Surrogate-model predictions for possibly hypothetical materials (not simulated directly)

ML-r²SCAN+rVV10 run on Sb7CaAu3 in Cm, no. 8 finished: G = 21.8 GPa
ML-r²SCAN+rVV10 with HSE06 band edges run on PtTe2/1L-SnSe (remark: this method failed a lab check) finished: φ_Bn = 0.93 eV
ML-DFT (r2SCAN) run on (010)-oriented Sr2BiVO6 surface in Cmc21, no. 36, from the bulk band edges finished: IP = 6.46 eV
ML-r²SCAN with HSE06 band edges run on In3YO6 in R-3, no. 148, point defect Sn_In (remark: further charges may be stable) finished: ε(+1/0) − E_v = 3.40 eV
ML-DFT (r2SCAN) run on (01-12)-oriented glaserite-type Rb3NaRu2O8 surface finished: surface energy = 0.29 J m-2
ML-DFT (r2SCAN) run on Er2Fe4Ge3 in Pbam, no. 55, point defect V_Fe×, under iron-rich conditions finished: formation energy E_f = 0.88 eV
ML-r²SCAN+rVV10 run on PrPt2(110) [Fd-3m] deposited on PbBr2(101) [Pnma], fit 2 (remark: this method failed a lab check) finished: W_sep = 1.32 J m-2
ML-DD-RSH-CAM run on CaBe8N6 in I-4, Si on Ca's site (remark: further charges may be stable) finished: ε(+1/0) − E_v = 3.46 eV
ML-hybrid DFT (HSE06) run on CaSiO3 in P-1, N on O's site (remark: further charges may be stable) finished: ε(0/-1) − E_v = 2.62 eV
ML-r²SCAN with HSE06 band edges run on GdMoO4Cl in C2/m, no. 12, point defect O_Cl (remark: further charges may be stable) finished: ε(0/-1) − E_v = 1.98 eV
ML-DFT (r2SCAN) run on (01-11)-oriented Ag3CdAl2 surface in P3m1, no. 156 finished: work function = 4.29 eV
ML-r²SCAN+rVV10 run on K2CdHBr5 in Cmc21, no. 36 finished: CBM effective mass = 0.42 m0